According to ML-r2SCAN, ZrCu5 on BP(001) has an interfacial energy σ of 0.87 J m-2.
According to ML-r2SCAN+rVV10 with HSE06 band edges, a substitutional boron impurity at the germanium site in GeS₂ (germanium disulfide) (No. 137) (remark: further charges may be stable) has a transition level ε(-/0) measured from the VBM of 0.79 eV.